Machine-learning estimates, not calculations

SiC (F-43m), S hopping via vacancies, 3C, on C's site, paired with a vacancy of C, charge +1 / ML-predicted r2SCAN / energy barrier for diffusion (excluding formation) 4.72 eV